ML estimates for real and hypothetical materials (not first-principles results):

RhTe2/1L-ZrS2 contact
functional: ML-r2SCAN+rVV10 with HSE06 band edges
remark: this method failed a lab check
n-type Schottky barrier height: 0.31 eV

Ag2 Ge1 Mg1 S4 in I-4, N substituting for S
functional: ML-DD-RSH-CAM
remark: further charges may be stable
trap level E_t − E_v (0/-1): 1.19 eV

La4 N2 S3 in Pnnm
functional: ML-HSE
predicted energy gap: 2.01 eV

P0.7Zr0.3O1.65 in contact with 1L-MoTe2
functional: ML-r2SCAN with hybrid band edges
remark: a learned potential made the glass; this method failed a lab check
conduction band step from MoTe2 to P0.7Zr0.3O1.65: 1.86 eV

Ge2Sc2O7 in contact with 4H-SiC
functional: ML-r2SCAN with hybrid band edges
remark: a learned potential made the glass; this method failed a lab check
conduction band step from 4H-SiC to Ge2Sc2O7: 0.47 eV

K2 O4 Pb1 Sr1 in P2/m, O vacancy defect
functional: ML-DD-RSH-CAM
remark: further charges may be stable
trap level E_t − E_v (+1/0): 2.90 eV

Cu, yttrium dissolved at low concentration
functional: ML-r²SCAN
solution energy relative to the elemental solute: 1.07 eV

Dy7 F3 O9 in R3
functional: ML-r²SCAN
compression modulus: 146 GPa

(100) Ga1 Mn1 Rh1 surface in P4_2/mnm
functional: ML-r²SCAN
surface energy σ: 1.54 J m⁻²

Ti2BiO in Cmcm
functional: ML-r²SCAN
shear modulus μ: 28.7 GPa

InGaAs (In fraction 0.4375)/In0.25Al0.75As0.375P0.625 heterostructure, coherently strained to (001)-oriented In0.375Ga0.625As
functional: ML-HSE06 + SOC
remark: this method failed a lab check
conduction band step from In0.4375Ga0.5625As to In0.25Al0.75As0.375P0.625: 0.49 eV

As39S27Ge22Se12 glass
functional: ML-r2SCAN+rVV10
remark: a learned potential made the glass
elastic modulus (E): 24.3 GPa